ML estimates for possibly hypothetical materials:

Calculations on a-Al2O3-MgO-Ta2O5 (43.3 mol% Al2O3 and 6 mol% Ta2O5, balance MgO) with ML-DFT-HSE06 (remark: a learned potential made the glass) yield an estimated band gap Eg including band-tail states of 5.07 eV.
Calculations on the interface of In0.1875Al0.625Ga0.1875P with AlAs1−xPx (x = 0.625), strained to AlP (001) with ML-HSE06+SOC (remark: this method failed a lab check) yield a CBM of the second layer relative to the first layer of -0.14 eV.
With ML-DFT-r2SCAN, we obtain for SrAl2SiO3N2 (P212121) a high-frequency dielectric constant ε∞ of 3.28.
With ML-r²SCAN+rVV10, we obtain for hexagonal CuScO2(10-10) grown on cubic CaTiO3(100) (remark: this method failed a lab check) an ideal work of separation of 1.21 J m⁻².
Calculations on tetragonal Al2Mn5Si(100) (I4/mmm) with ML-DFT-r2SCAN yield an energy of carbon adsorption with the regularized-restored SCAN (r²SCAN) functional of 1.70 eV.
Calculations on a TiN(001) coating on HfSi2(111) with ML-r²SCAN+rVV10 (remark: this method failed a lab check) yield an ideal work of separation of 1.44 J m⁻².
Calculations on trigonal K3Sb4Te18Mo12Se2 (P3m1) with ML-DFT-r2SCAN yield a G-modulus of 18.9 GPa.
With ML-DFT-HSE06, we obtain for Lu2TaTi2NbO12 (P-1) a high-frequency dielectric constant ε∞ of 4.69.
With ML-DFT-r2SCAN, we obtain for the Co–Be antisite pair in tetragonal CoBeSi (P4/nmm) (charge: 0) a defect formation energy E_form of a closely spaced antisite pair of 1.37 eV.
Calculations on a-Mg0.56Si0.44OxNy (N/(N+O) = 0.13) with ML-DFT-r2SCAN (remark: a learned potential made the glass) yield a formation energy per atom (ΔEf) of -2.66 eV/atom.
Calculations on monoclinic C9H3F3N4O5 (P21) with ML-r²SCAN+rVV10 yield an effective mass of a hole (m*h) of 9.9 m0.
With ML-HSE06+SOC, we obtain for In0.8125Al0.1875As/Al0.4375Ga0.5625As0.0625Sb0.9375 on InAs(001) (remark: this method failed a lab check) a VBM of the first layer relative to the second layer of -0.46 eV.
With ML-DD-RSH-CAM, we obtain for a Va_H center in tetragonal BiMgSrH (P4/nmm) (remark: further charges may be stable) a (0/-1) CTL above the VBM of 1.12 eV.
Calculations on triclinic Ru3Sn3InY2Ba2 (P-1) with ML-DFT-r2SCAN (remark: without LO-TO splitting) yield a highest-frequency Γ mode without LO–TO splitting of 226 cm⁻¹.
With ML-DFT-r2SCAN, we obtain for RuP4 (P21/c) an average electron effective mass of 0.65 m0.
Calculations on orthorhombic Ga2AgLu (Cmcm) with ML-DFT-r2SCAN yield a plasma energy ħω_p of 4.47 eV.
Calculations on In0.5Ga0.5As/Al0.6875Ga0.3125Sb on InP(001) with ML-HSE06+SOC (remark: this method failed a lab check) yield a VBM of the first layer relative to the second layer of -0.57 eV.
Calculations on rhombohedral InSc3Se6(01-12) (R3) with ML-r²SCAN+rVV10 yield an ionisation energy of 6.09 eV.
With ML-DFT-r2SCAN, we obtain for the dilute limit of Cu doping in face-centered cubic Ru a solution energy referenced to the solute's elemental chemical potential of 0.77 eV.
With an ML model of a dielectric-dependent hybrid+SOC, we obtain for the interface of KxAg1−xNbO3 (x = 0.5) with Ba0.5Sr0.5Hf0.75Ti0.25O3, strained to KTaO3 (001) (remark: this method failed a lab check) a CBM of the second layer relative to the first layer of 1.41 eV.
Calculations on orthorhombic VNa2Se3 (Cmc21) with ML-DFT-r2SCAN yield an effective mass of a hole (m*h) of 4.3 m0.
Calculations on an ErAu/InAlAs2(001) stack with ML-r²SCAN with HSE06 band edges (remark: this method failed a lab check; 4f levels left out) yield an n-SBH of 0.22 eV.
With ML-r²SCAN+U, we obtain for orthorhombic Fe6LuO15 (Ama2) a G-modulus of 50 GPa.
With ML-DFT-r2SCAN, we obtain for a neutral Va_Bi center in tetragonal Bi2RuHf4 (I4/mcm) (Bi-rich) a defect formation enthalpy ΔHf of 2.88 eV.
With ML-DFT-r2SCAN, we obtain for the (001) surface of CrMnFe (I4mm) a work function Φ of 3.76 eV.
Calculations on amorphous Ge43La22Ta21Nb14 oxide with ML-r²SCAN+rVV10 (remark: a learned potential made the glass) yield a formation energy per atom (E_form) of -2.63 eV/atom.
Calculations on a-SiO2-Bi2O3-PbO (20.5 mol% Bi2O3 and 19.3 mol% PbO, balance SiO2) with ML-r²SCAN+rVV10 (remark: a learned potential made the glass) yield a formation energy per atom (E_form) of -2.25 eV/atom.
Calculations on monolayer PtTe2 on Pb(111) with ML-r²SCAN+rVV10 yield an unrelaxed work of separation W_sep of 0.53 J m⁻².
With ML-DFT-PBEsol, we obtain for the (001) surface of Ta2MoSi (P42/n) a work function Φ of 4.41 eV.
With ML-DFT-r2SCAN, we obtain for tetragonal Zr2Eu2KH3O8 (I-42d) an average electron effective mass of 1.30 m0.
Calculations on a film of crystalline Ta3MoN4 on amorphous ZrO2, with 2 interfacial O atoms per nm² with ML-DFT-r2SCAN (remark: a learned potential made the glass; this method failed a lab check) yield an effective work function of 4.23 eV.
Calculations on an orthorhombic V3B4(001) contact on cubic CuI(110) with ML-r²SCAN+rVV10 with HSE06 band edges (remark: this method failed a lab check) yield an n-SBH of 1.23 eV.